Crystal & Space group & Functional & Valence-band separation E$_{v1}$ − E$_{v2}$ within the VBM spin channel [eV] \\
\hline
Rb$_2$CrFe$_2$SnCl$_{12}$ & Pmn2$_1$, No. 31 & ML-r2SCAN+U+rVV10 & 0.026 \\
Sc$_4$Fe$_3$VO$_{12}$ & C2, No. 5 & ML-r2SCAN+U & 0.166 \\
EuZnH$_4$ & Pnma, No. 62 & ML-r2SCAN & 0.001 \\
CaLaFeHfO$_6$ & Pc, No. 7 & ML-r2SCAN+U & 0.000 \\
FrMgCoF$_6$ & Imma, No. 74 & ML-r2SCAN+U & 0.020 \\
Mg$_3$Fe$_2$O$_6$ & I4/mmm, No. 139 & ML-r2SCAN+U & 0.053 \\
Ag$_2$PbNpCl$_8$ & P$\bar{1}$, No. 2 & ML-r2SCAN+rVV10 & 0.113 \\
Ce$_2$Mo$_3$O$_{12}$ & C2/c, No. 15 & ML-r2SCAN+U & 0.001 \\
NaVO(CrO$_4$) & P2$_1$/c, No. 14 & ML-r2SCAN+U & 0.002 \\
Cs$_2$Sr$_2$NpSe$_6$ & C2/m, No. 12 & ML-r2SCAN+rVV10 & 0.042 \\
FeNb6Sb3O24 & R3 & ML-r2SCAN+U & 0.003 \\
InGaCuTe$_2$O$_{10}$ & P2$_1$, No. 4 & ML-r2SCAN & 0.056 \\
K$_3$Y$_3$NpS$_8$ & P1, No. 1 & ML-r2SCAN & 0.020 \\
GdInSi$_2$O$_7$ & C2, No. 5 & ML-r2SCAN & 0.085 \\
LaCrInS$_3$ & Pnma, No. 62 & ML-r2SCAN & 0.006 \\
Co$_3$As$_4$O$_6$F$_6$ & Cm, No. 8 & ML-r2SCAN & 0.046 \\